Approximate values from a learned model for known or invented materials (not simulated directly):

Calculations on BaTm2CuO5 in P2_12_12 with ML-GW (G0W0@r2SCAN) (remark: 4f levels left out) yield a predicted bandgap of 2.96 eV.
With ML-HSE06, we obtain for Tl6Ga10SnPb2O30 in C2/m a predicted bandgap of 1.88 eV.
Calculations on SrMgSnO4 in Pmc21 with ML-HSE06 yield a predicted bandgap of 4.31 eV.
With ML-HSE06+D3, we obtain for Ge2Co4S9F2 in C2/m a predicted bandgap of 1.64 eV.
With ML-HSE06, we obtain for TlAgZn2Cl8 in R-3 a predicted bandgap of 1.89 eV.
With ML-HSE06, we obtain for LaAuAsF in P4/nmm a predicted bandgap of 0.00 eV.
With an ML model of an optimally tuned hybrid with spin-orbit coupling, we obtain for Hg(ClO3)2 in Pca21 a predicted bandgap of 5.86 eV.
With ML-HSE06, we obtain for Mg6In5Sn in Cmmm a predicted bandgap of 0.00 eV.